ML estimates for known or invented materials:

Ti2Pt2SnSi in Pm, In on Si's site by ML-DFT-HSE06 (remark: further charges may be stable) → transition level above valence band (0/-1) 0.03 eV
amorphous 25.9In2O3-51.9HfO2-22.2Ga2O3 (mol%) by ML-r2SCAN+rVV10 (remark: a learned potential made the glass) → Young's modulus 121 GPa
CaAl2H8 in I-42d, No. 122 by ML-DFT-HSE06 → predicted band gap 4.82 eV
NdSeCl in P4/nmm, No. 129 by ML-r2SCAN+rVV10 → shear modulus 37.9 GPa